compound	space group	case	theory	remark	result
Ti2AlC–ZnSe(110) interface	-	-	ML-r2SCAN with HSE06 band edges	this method failed a lab check	electron barrier 0.52 eV
YAlxIn1−xO3 (x = 0.5)/PbHfxTi1−xO3 (x = 0.25) interface (substrate: SrTiO3(001))	-	-	an ML model of a dielectric-dependent hybrid with spin–orbit coupling	this method failed a lab check	hole barrier from the first layer into the second -1.32 eV
glassy Al0.38Ta0.29Si0.17Ti0.16	-	-	ML-r²SCAN	a learned potential made the glass; the modulus is about 15% above a fully relaxed glass's	Young's modulus 162 GPa
Hf2Cu3LiO6	C2/m	temperature: 300	ML-r²SCAN	-	mean lattice thermal conductivity with one isotope of each element at 300 K by the Boltzmann equation in r2SCAN 5.0 W/(m K)
Ga2Ti6N	Fm-3m	-	ML-r²SCAN	-	energy of formation -0.75 eV/atom
NbH2–Ge(110) interface	-	-	ML-r²SCAN	-	interface energy 1.07 J/m²
Ni5SbPO10	P-1	-	ML-r2SCAN and HSE06	-	static permittivity 9.2
PtRuSc2	P4/mmm	neutral vacant Sc site (VSc), scandium chemical potential at its upper limit	ML-r²SCAN	-	defect formation energy 3.88 eV
ML arsenene contacted by TiSe2	-	-	ML-r2SCAN+rVV10	-	unrelaxed work of separation 0.27 J/m²
(110)-oriented Nb2SbPF20 surface	Pmn2_1	from the bulk band edges	ML-r²SCAN	-	ionization energy 10.66 eV
TaNbInNi2P	F-43m	-	ML-r2SCANh	-	predicted band gap 0.71 eV
Co4Cu4Ca5Ra3O24	Cm	-	ML-r2SCAN+U	-	predicted band gap 0.00 eV
MoAlIn2O6	R3	-	ML-r2SCAN+U	-	mean electron mass 0.32 m_e
(001)-oriented In2Hg2Sr surface	I4/mmm	-	ML-RPBE	-	adsorption energy of H by RPBE 0.21 eV
(0001)-oriented Na8Ra3BaTe8 surface	P-3m1	from the bulk band edges	ML-r2SCAN+rVV10	-	ionization energy 3.99 eV
TiAlBiPbO6	P4_2/m	-	ML-HSE06	-	electronic permittivity 4.82
Te0.69Ge0.17Sb0.14 glass	-	-	ML-r2SCAN+rVV10	a learned potential made the glass	Young's modulus 21.0 GPa
bismuth orthotantalate	C2/c	-	ML-DD-r2SCANH with spin-orbit coupling	-	predicted band gap 4.22 eV
amorphous Sr oxynitride with 49% N	-	-	ML-r2SCAN+rVV10	a learned potential made the glass	formation energy -1.63 eV/atom
ZrB12–GaAs(110) interface	-	-	ML-r2SCAN with HSE06 band edges	this method failed a lab check	electron barrier 0.39 eV
Ag3Sn on c-BN(001)	-	-	ML-r2SCAN with HSE06 band edges	this method failed a lab check	electron barrier 3.24 eV
Rh(001) on SnO(001) (litharge structure)	-	-	ML-r2SCAN+rVV10 with HSE06 band edges	-	electron barrier 0.06 eV
Te0.61Ga0.39 glass	-	-	an ML model of a learned potential	-	density 5.09 g/cm³
MnMg3O4	R-3m	-	ML-r²SCAN	-	static permittivity 12.1
IrAu2O3	C2/m	-	ML-r²SCAN	-	predicted band gap 0.00 eV
LaSi2MoH2O7	Pmmn	-	ML-r²SCAN	-	electronic permittivity 3.49
S0.92Nb0.08 glass	-	-	ML-r²SCAN	a learned potential made the glass	static dielectric constant 5.98
Sc2CF2	P-3m1	N on C's site	ML-HSE06	further charges may be stable	transition level above valence band (+1/0) 1.83 eV
HfSc2Na2S6	C2/m	-	ML-r²SCAN	-	energy of formation -1.98 eV/atom
KNbO3/LaAlO3 interface (substrate: LaScO3(001))	-	-	an ML model of a dielectric-dependent hybrid with spin–orbit coupling	this method failed a lab check	hole barrier from the first layer into the second 0.13 eV
BaPm2S4	I-42d	(211) surface	ML-r2SCAN+rVV10	-	surface energy 0.87 J/m2
BaNiPtAs2	I-4m2	-	ML-r²SCAN	-	energy of formation -0.79 eV/atom